# ML estimates for possibly hypothetical materials (not simulated directly)

Q: What does ML-DFT-r2SCAN give for SiO2 covered by largely disordered Al (remark: a learned potential made the glass; this method failed a lab check)?
A: The effective work function is 3.86 eV.

Task: estimate the ML-DFT-r2SCAN result for HfSiO4 covered by BiTi (remark: a learned potential made the glass; this method failed a lab check).
Answer: effective work function 4.26 eV

Q: What does ML-DFT-r2SCAN give for HfO2 covered by CaC (remark: a learned potential made the glass; this method failed a lab check)?
A: The effective work function is 3.32 eV.

Q: What does ML-DFT-r2SCAN give for ZrO2 covered by crystalline TaZr (remark: a learned potential made the glass; this method failed a lab check)?
A: The effective work function is 3.67 eV.

Task: estimate the ML-DFT-r2SCAN result for V3Hf on amorphous ZrO2 with 4.5 O/nm² between them (remark: a learned potential made the glass; this method failed a lab check).
Answer: effective work function 3.67 eV

Task: estimate the ML-DFT-r2SCAN result for SiO2 covered by Ru3Zr (remark: a learned potential made the glass; this method failed a lab check).
Answer: effective work function 4.07 eV

Task: estimate the ML-DFT-r2SCAN result for Os3Sn on amorphous ZrO2 with 2 O/nm² between them (remark: a learned potential made the glass; this method failed a lab check).
Answer: effective work function 4.63 eV

Q: What does ML-DFT-r2SCAN give for HfO2 covered by Hf3Ca, with 2 interfacial O atoms per nm² (remark: a learned potential made the glass; this method failed a lab check)?
A: The effective work function is 3.32 eV.

Q: What does ML-DFT-r2SCAN give for HfSiO4 covered by crystalline Hf3Ti, with 2 interfacial O atoms per nm² (remark: a learned potential made the glass; this method failed a lab check)?
A: The effective work function is 3.89 eV.

Task: estimate the ML-DFT-r2SCAN result for HfO2 covered by crystalline Zr3TaC4 (remark: a learned potential made the glass; this method failed a lab check).
Answer: effective work function 4.14 eV

Q: What does ML-DFT-r2SCAN give for IrNi on amorphous HfO2 with 4.5 O/nm² between them (remark: a learned potential made the glass; this method failed a lab check)?
A: The effective work function is 5.26 eV.

Q: What does ML-DFT-r2SCAN give for Al3Pb on amorphous Al2O3 with 2 O/nm² between them (remark: a learned potential made the glass; this method failed a lab check)?
A: The effective work function is 3.63 eV.

Q: What does ML-DFT-r2SCAN give for HfO2 covered by AuBa (remark: a learned potential made the glass; this method failed a lab check)?
A: The effective work function is 3.30 eV.

Q: What does ML-DFT-r2SCAN give for TcTl on amorphous ZrO2 (remark: a learned potential made the glass; this method failed a lab check)?
A: The effective work function is 4.03 eV.

Task: estimate the ML-DFT-r2SCAN result for ZrO2 covered by crystalline Ta3AlC4, with 7 interfacial O atoms per nm² (remark: a learned potential made the glass; this method failed a lab check).
Answer: effective work function 3.79 eV

Q: What does ML-DFT-r2SCAN give for SiO2 covered by crystalline Zr3Sc (remark: a learned potential made the glass; this method failed a lab check)?
A: The effective work function is 3.50 eV.

Q: What does ML-DFT-r2SCAN give for SiO2 covered by BeHf (remark: a learned potential made the glass; this method failed a lab check)?
A: The effective work function is 3.71 eV.

Q: What does ML-DFT-r2SCAN give for ZrO2 covered by crystalline Ru3Tc (remark: a learned potential made the glass; this method failed a lab check)?
A: The effective work function is 4.41 eV.

Q: What does ML-DFT-r2SCAN give for ZrO2 covered by crystalline Rh3Ir, with 4.5 interfacial O atoms per nm² (remark: a learned potential made the glass; this method failed a lab check)?
A: The effective work function is 5.47 eV.

Q: What does ML-DFT-r2SCAN give for Al2O3 covered by largely disordered NiPb (remark: a learned potential made the glass; this method failed a lab check)?
A: The effective work function is 4.08 eV.

Q: What does ML-DFT-r2SCAN give for Mo3Sb on amorphous HfO2 (remark: a learned potential made the glass; this method failed a lab check)?
A: The effective work function is 4.12 eV.

Q: What does ML-DFT-r2SCAN give for Zr3Si on amorphous HfO2 with 2 O/nm² between them (remark: a learned potential made the glass; this method failed a lab check)?
A: The effective work function is 3.59 eV.

Q: What does ML-DFT-r2SCAN give for Au3Ir on amorphous HfO2 (remark: a learned potential made the glass; this method failed a lab check)?
A: The effective work function is 4.85 eV.

Q: What does ML-DFT-r2SCAN give for IrNb on amorphous ZrO2 with 2 O/nm² between them (remark: a learned potential made the glass; this method failed a lab check)?
A: The effective work function is 4.18 eV.